Surrogate-model predictions

According to surrogate HSE06, a Cl atom occupying a Si site paired with substitutional S on the C sublattice in 3C-SiC [F-43m] (remark: shallow levels aren't counted) has a +2/+1 level relative to the VBM of 1.13 eV.
According to ML-predicted HSE06, an empty O lattice site and Cu at a site normally held by Si on neighbouring sites in α-quartz SiO2 (remark: shallow levels aren't counted) has a thermodynamic charge transition level (+1/-1) from the valence band of 2.45 eV.
According to estimated HSE06, the nearest-neighbour pair of substitutional Nb on the Si site and the La_Zr substitutional defect in zircon, ZrSiO4 (remark: shallow levels aren't counted) has a ε(+1/0) above the valence band maximum of 0.21 eV.
According to ML-predicted HSE06, a complex of carbon substituting for oxygen and magnesium at a lanthanum site in rhombohedral perovskite LaAlO3 (remark: shallow levels aren't counted) has a ε(-1/-2) above the valence band maximum of 3.29 eV.
According to ML-estimated HSE06, substitutional zinc on the silicon sublattice beside antimony substituting for silicon in SiGe, ordered as zinc blende (the real alloy is random) (remark: shallow levels aren't counted) has a transition level above valence band (0/-1) of 0.12 eV.
At the surrogate HSE06 level, a Lu atom occupying a Hf site next to Ta at a Hf site in polar orthorhombic HfO2 (remark: shallow levels aren't counted) shows a 0/-1 thermodynamic level (from VBM) of 4.82 eV.
At the ML-estimated HSE06 level, Hf on Al's site next to interstitial O in wurtzite AlN [P63mc] (remark: shallow levels aren't counted) shows a +1/-1 thermodynamic level (from VBM) of 2.43 eV.
According to ML-HSE06, Hf at a site normally held by Ga directly beside the Cr interstitial in wurtzite GaN [P63mc] (remark: shallow levels aren't counted) has a E(+2/+1) − E_VBM of 2.1 eV.